At the ML-r2SCAN+rVV10 level, MnBi2O3Br2 (2L) (remark: this method failed a lab check) shows a work of adhesion of 0.32 J m-2.
According to ML-r2SCAN+rVV10, Sr3Si2O5(OH)4 (2L) (remark: this method failed a lab check) has a work of adhesion of 0.44 J m-2.
At the ML-r2SCAN+rVV10 level, Fe3As4 (2L) (remark: this method failed a lab check) shows a work of adhesion of 0.44 J m-2.
According to ML-r2SCAN+rVV10, CuInP2Se6 (2L) (remark: this method failed a lab check) has a work of adhesion of 0.28 J m-2.
At the ML-r2SCAN+rVV10 level, bilayer CsHg5Cl11 (remark: this method failed a lab check) shows a work of adhesion of 0.38 J m-2.
According to ML-r2SCAN+rVV10, the In2Te5 homobilayer (parent space group 15) (remark: this method failed a lab check) has a work of adhesion of 0.28 J m-2.
At the ML-r2SCAN+rVV10 level, TaFe2Te2 (2L) (remark: this method failed a lab check) shows a work of adhesion of 0.37 J m-2.
According to ML-r2SCAN+rVV10, Al2SeS (2L) (remark: this method failed a lab check) has a work of adhesion of 0.23 J m-2.